Surrogate-model predictions

A C-on-S substitution adjacent to a B-on-Mo substitution in 2H-MoS2 (P6_3/mmc, no. 194) was studied in ML-estimated HSE06, where its binding energy (positive if they attract) (B_Mo(0) + C_S(0) + h⁺ → B_Mo–C_S(+1)) equals 1.13 eV. Within ML-estimated HSE06, interstitial Li adjacent to interstitial Fe in β-Ga2O3 (C2/m, no. 12) is found to have a binding energy (positive if they attract) (Fermi level at the host's own trapped hole's level) of -0.57 eV. Within ML-predicted HSE06, a Re-on-W substitution adjacent to a Mo-on-W substitution in 2H-WSe2 (P6_3/mmc, no. 194) is found to have a binding energy (positive if they attract) (Mo_W(0) + Re_W(-1) → Mo_W–Re_W(-1)) of -0.16 eV. A Sc-on-Si substitution adjacent to a Be-on-Si substitution in zinc-blende SiC was studied in surrogate HSE06, where its binding energy (positive if they attract) (Be_Si(0) + Sc_Si(+1) → Be_Si–Sc_Si(+1)) equals 0.95 eV. N on O's site next to O on Si's site in alpha-quartz SiO2 (P3221) was studied in estimated HSE06, where its binding energy (positive if they attract) (between neutral defects) equals 2.98 eV. Within estimated HSE06, N on O's site next to a vacancy of O in HfO2 (Pca21) is found to have a binding energy (positive if they attract) (between neutral defects) of 2.37 eV. A single vacancy adjacent to a substitutional vanadium dopant in diamond-cubic Ge was studied in ML-estimated HSE06, where its binding energy (positive if they attract) (vanadium_Ge(+1) + v_Ge(-2) → vanadium_Ge–v_Ge(-1)) equals 1.54 eV. La on Al's site next to Sn on Al's site in alpha-Al2O3 (R-3c) was studied in surrogate HSE06, where its binding energy (positive if they attract) (La_Al(+2) + Sn_Al(+1) → La_Al–Sn_Al(+3)) equals -0.4 eV. Within surrogate HSE06, interstitial Cl adjacent to a Be-on-In substitution in bixbyite In2O3 (Ia-3, no. 206) is found to have a binding energy (positive if they attract) (Fermi level at the conduction band's bottom) of 1.26 eV. Within ML-predicted HSE06, a Na-on-Al substitution adjacent to a Mg-on-Al substitution in wurtzite AlN is found to have a binding energy (positive if they attract) (between neutral defects) of 0.63 eV. Within ML-predicted HSE06, a Si-on-Zn substitution adjacent to an Al-on-Zn substitution in zinc-blende ZnSe is found to have a binding energy (positive if they attract) (Al_Zn(+1) + Si_Zn(0) → Al_Zn–Si_Zn(+1)) of 0.23 eV. F on N's site next to S on N's site in wurtzite GaN (P63mc) was studied in ML-HSE06, where its binding energy (positive if they attract) (F_N(0) + S_N(+1) → F_N–S_N(+1)) equals 0.69 eV.